Output of a DFT surrogate for known or invented materials.

## InGaAs2–La0.8P0.2O1.5 interface
ML-r2SCAN with hybrid band edges results
remark: a learned potential made the glass; this method failed a lab check
CBO (La0.8P0.2O1.5 − InGaAs2): 3.18 eV